# ML estimates for materials that may not exist (not simulated directly)

Compound & Symmetry & Method & Imaginary part of the interband dielectric function at 2 eV \\
\hline
Zr6Co12AgMo2Pt3 & P4/mmm, #123 & ML-r2SCAN meta-GGA & 30 \\
Y4Ga5Al2 & P2/m, #10 & ML-r2SCAN meta-GGA & 18 \\
Y8CuAl2 & C2/m, #12 & ML-r2SCAN meta-GGA & 18 \\
La2Al16N12O7 & Immm, #71 & ML-r2SCAN meta-GGA & 0.8 \\
Co3RhTe8 & C2/m, #12 & ML-r²SCAN+rVV10 & 19 \\
Ca2Pd3AuIr2 & P3m1, #156 & ML-r2SCAN meta-GGA & 18 \\
Mg24Sn2Bi4Pd3 & P1 & ML-r2SCAN meta-GGA & 27 \\
Li3ZnFe12 & Fddd, #70 & ML-r2SCAN meta-GGA & 17 \\
ScIrB2 & Pnma, #62 & ML-r2SCAN meta-GGA & 20 \\
HfScPtFe & F-43m, #216 & ML-r2SCAN meta-GGA & 16 \\
Ba6Sr4Al3Co5Rh4 & C2/m, #12 & ML-r2SCAN meta-GGA & 14 \\
ZnRuWIn & Pmmm, #47 & ML-r2SCAN meta-GGA & 22 \\
Pu4Cd3Ge & I4/mmm, #139 & ML-r2SCAN meta-GGA & 20 \\
Ca3Zr8Ta2N14 & Pm, #6 & ML-r2SCAN meta-GGA & 2.3 \\
Pd2Au6Al & C2/m, #12 & ML-r2SCAN meta-GGA & 10 \\
AgTiBi2 & P6_3/mmc, #194 & ML-r2SCAN meta-GGA & 24 \\
BaAu2Ga3 & C2/m, #12 & ML-r2SCAN meta-GGA & 17 \\
Mg3Ir2RhSn3 & C2/c, #15 & ML-r2SCAN meta-GGA & 13 \\
HfSc7Ga8Tc4 & Fd-3m, #227 & ML-r2SCAN meta-GGA & 22 \\
Hf2Ti3SnW3 & I4mm, #107 & ML-r2SCAN meta-GGA & 22 \\
BaPdAu2 & Pmn21 & ML-r2SCAN meta-GGA & 11 \\
Ta2Zn & P6_3/mmc, #194 & ML-r2SCAN meta-GGA & 25 \\
FeAu5Ga6 & P-6m2, #187 & ML-r2SCAN meta-GGA & 25 \\
Cu4InAg & F-43m, #216 & ML-r2SCAN meta-GGA & 13 \\
Mg6Li5Zn & Immm, #71 & ML-r2SCAN meta-GGA & 15 \\
CaMgAgGa & F-43m, #216 & ML-r2SCAN meta-GGA & 12 \\
LaMg3Zn5Ga3 & Amm2 & ML-r2SCAN meta-GGA & 35 \\
La2Rh3GaAl4 & P-4m2, #115 & ML-r2SCAN meta-GGA & 16 \\
Al5Ge & Cmmm, #65 & ML-r2SCAN meta-GGA & 31 \\
Ca4Co3(PN)2P & C2/m, #12 & ML-r2SCAN meta-GGA & 11 \\
ZnGeP & P-3m1, #164 & ML-r2SCAN meta-GGA & 4.5 \\
Sr2Ni2Sn2C & I4/mmm, #139 & ML-r2SCAN meta-GGA & 11 \\